Estimated by a model fitted to DFT

| compound | space group | case | theory | migration barrier [eV] |
|---|---|---|---|---|
| rhombohedral YOF | - | manganese hopping between interstitial positions, neutral charge state | ML-predicted DFT-r2SCAN | 1.85 |
| zinc-blende BAs | - | carbon hopping between interstitial positions, 2+ charge state | surrogate DFT-HSE06 | 1.28 |
| rutile GeO2 | - | lanthanum hopping between interstitial positions, 3+ charge state | ML-predicted DFT-r2SCAN | 2.26 |
| wurtzite ZnO | - | cobalt hopping between interstitial positions, neutral charge state | ML-DFT-r2SCAN | 0.48 |
| CaF2 | Fm-3m | I migration by the interstitial mechanism, fluorite-type, charge -1 | ML-predicted DFT-HSE06 | 0.88 |
| TiC | Fm-3m | Lu migration by the vacancy mechanism, rock-salt, on C's site, paired with a vacancy of C | estimated DFT-r2SCAN | 5.02 |
| zinc-blende GaP | - | migration of the Ta_Ga–V_Ga pair, 1- charge state | ML-predicted DFT-r2SCAN | 2.16 |
| 4H-SiC | - | cobalt hopping between interstitial positions, 2+ charge state | estimated DFT-HSE06 | 2.4 |
| ZrO2 | P42/nmc | Mg migration by the interstitial mechanism, tetragonal, charge +2 | estimated DFT-r2SCAN | 1.52 |
| rock-salt TiN | - | migration of the O_Ti–V_Ti pair | ML-predicted DFT-r2SCAN | 4.02 |
| diamond-cubic Ge | - | phosphorus hopping between interstitial positions, 1+ charge state | ML-estimated DFT-HSE06 | 0.56 |
| zinc-blende ZnTe | - | gallium hopping between interstitial positions, 1- charge state | estimated DFT-HSE06 | 0.85 |